Neural-network predictions for known or invented materials.

Calculations on Ni3TaO4(AsO4) (space group C2/m) with ML-r2SCAN+U and HSE06 yield a static dielectric constant κ of 9.4. Calculations on Fr2Pt3S4 (space group Fmmm) with ML-r2SCAN+rVV10 and HSE06 yield a static dielectric constant κ of 8.3. Calculations on NaScMoWO6 (space group P2_1) with ML-r2SCAN+U and HSE06 yield a static dielectric constant κ of 18.2. With ML-r2SCAN, we obtain for Na3In2Ga4As3Se6 (space group C2/m) a static dielectric constant κ of 15.5. Calculations on Cu2ZnGeSe4 (space group I-4) with ML-r2SCAN yield a static dielectric constant κ of 13.7. With ML-r2SCAN and HSE06, we obtain for RaCrTeO6 (space group P-31c) a static dielectric constant κ of 11.8. With ML-r2SCAN and r2SCAN+rVV10, we obtain for Bi2OSF2 (space group Pmc21) a static dielectric constant κ of 48.9. Calculations on Sr2HfO4 (space group P42/ncm) with ML-PBE0 yield a static dielectric constant κ of 22.1. Calculations on RbAuThTe3 (space group Cmcm) with ML-r2SCAN and r2SCAN+rVV10 yield a static dielectric constant κ of 14.2. Calculations on SrCaS6 (space group C2) with ML-r2SCAN and r2SCAN+rVV10 yield a static dielectric constant κ of 10.5. Calculations on La3SbTe3 (space group Pc) with ML-r2SCAN and r2SCAN+rVV10 yield a static dielectric constant κ of 21.6. Calculations on Rb2Cr2O7 (space group C2/c) with ML-r2SCAN yield a static dielectric constant κ of 5.76. Calculations on FeScO3 (space group C2/m) with ML-r2SCAN yield a static dielectric constant κ of 16.7. Calculations on Ni2Ge3O8 (space group C2/m) with ML-r2SCAN+U, with HSE06's ε∞ yield a static dielectric constant κ of 9.6. Calculations on Ra2YCoO5 (space group P21/c) with ML-r2SCAN+U and HSE06 yield a static dielectric constant κ of 20.4. With ML-r2SCAN+U and HSE06, we obtain for Mg2Si3O8 (space group P-1) a static dielectric constant κ of 6.38. Calculations on Cs6OCl4 (space group R-3c) with ML-r2SCAN and r2SCAN+rVV10 yield a static dielectric constant κ of 6.6. With ML-r2SCAN, we obtain for NiPdSO6 (space group P-31c) a static dielectric constant κ of 12.5. With ML-r2SCAN and r2SCAN+rVV10, we obtain for Rb3Tl3PbO8 (space group R-3m) a static dielectric constant κ of 12.3. Calculations on PdZr2O6 (space group Pbcn) with ML-r2SCAN+U and HSE06 yield a static dielectric constant κ of 21.6. With ML-r2SCAN and HSE06, we obtain for Ba3La2Pb3N2F22 (space group Pm) a static dielectric constant κ of 13.4. Calculations on Be2Ga2O5 (space group Ima2) with ML-r2SCAN yield a static dielectric constant κ of 12.4. Calculations on Mg6Sn2Si (space group Immm) with ML-r2SCAN yield a static dielectric constant κ of 21.3. With ML-r2SCAN+rVV10, we obtain for KRbV2Br12 (space group C2/c) a static dielectric constant κ of 12.9.